Estimates for ideal, clean interfaces

surrogate r2SCAN+rVV10 predicts that SnO2(100) (rutile type) with a Ce(001) overlayer (remark: this method failed a lab check: a work of adhesion's change between two substrates) has an ideal work of separation of 5.25 J/m².

surrogate r2SCAN+rVV10 predicts that Lu(10-11) [P63/mmc] on top of Tm(10-11) [P63/mmc] has an ideal work of separation of 2.58 J/m².

surrogate r2SCAN+rVV10 predicts that PtIn2(110) [Fm-3m] on top of Sr3V2O8(01-12) [R-3m] (remark: this method failed a lab check: work of separation) has an ideal work of separation of 0.65 J/m².

surrogate r2SCAN+rVV10 gives Hf(10-11) [P63/mmc] on top of PbTi3O7(001) [P21/m] (remark: this method failed a lab check: work of separation) an ideal work of separation of 3.14 J/m².

surrogate r2SCAN+rVV10 gives Pm-3m LaPb3(110) on I4/mmm Pr2O2Te(101) (remark: this method failed a lab check: work of separation) an ideal work of separation of 0.87 J/m².

surrogate r2SCAN+rVV10 gives Al(001) on La2O3(0001) (A-type sesquioxide structure) (remark: this method failed a lab check: a work of adhesion's change between two substrates) an ideal work of separation of 1.11 J/m².

surrogate r2SCAN+rVV10 gives InGaP2(100) [P-4m2] [zincblende (110)] on top of BeF2(01-11) [P3121] an ideal work of separation of 0.49 J/m².

surrogate r2SCAN+rVV10 predicts that Ta2AlC(0001) [P63/mmc] on top of CaAl4O7(100) [C2/c] (remark: this method failed a lab check: work of separation) has an ideal work of separation of 2.08 J/m².